# Output of a DFT surrogate for known or invented materials

With ML-r2SCAN+rVV10, we obtain for SrMoO4(112) with a Tl(0001) overlayer (remark: this method failed a lab check) a work of separation of 0.4 J/m².
With ML-r2SCAN+rVV10, we obtain for Sr-terminated SrZrO3(010) with a CuZn(110) overlayer (remark: this method failed a lab check) a work of separation of 0.9 J/m².